Estimated by a model fitted to DFT

With ML-estimated HSE06 hybrid DFT, we obtain for Be on Si's site next to Ga on Si's site in diamond cubic Si (Fd-3m) a binding energy (neutral defects, positive if bound) of 0.3 eV.
With ML-estimated HSE06 hybrid DFT, we obtain for Al on Ge's site next to I on O's site in rutile GeO2 (P42/mnm) a binding energy (neutral defects, positive if bound) of 4.21 eV.